Estimates, from a fitted model

Recall that the ML-estimated band gap of LaN0.9306Cs0.0094 is 1.32 electronvolts.
Subject: Sr2Ba6Y7Ta3O26 ML-estimated band gap
Hi, the value is 4.7 eV.